Estimated by a model fitted to DFT

P-3m1 Ni2In3(0001) on Fd-3m HfMo2(110) / ML-r2SCAN+rVV10 / W$_{sep}$: 3.38 J m⁻²
Mo(110) with a TaSb$_{2}$(20-1) overlayer / ML-r2SCAN+rVV10 / W$_{sep}$: 2.93 J m⁻²
BaNb$_{7}$O$_{9}$(001) with a NbAu$_{2}$(10-10) overlayer / ML-r2SCAN+rVV10 / W$_{sep}$: 2.41 J m⁻²
SrZrN$_{2}$(10-14) with a V(110) overlayer / ML-r2SCAN+rVV10 (remark: this method failed a lab check: work of separation) / W$_{sep}$: 2.2 J m⁻²
ThSe(100) with a LaPd$_{3}$(111) overlayer / ML-r2SCAN+rVV10 / W$_{sep}$: 1.74 J m⁻²
AuSn$_{4}$(010) with a Mo$_{3}$Al$_{2}$C(100) overlayer / ML-r2SCAN+rVV10 / W$_{sep}$: 2.34 J m⁻²
WTe$_{2}$(001) with a Rh(111) overlayer / ML-r2SCAN+rVV10 / W$_{sep}$: 1.67 J m⁻²
GaP(111)B with a CuS(0001) overlayer / ML-r2SCAN+rVV10 (remark: this method failed a lab check: work of separation) / W$_{sep}$: 1.61 J m⁻²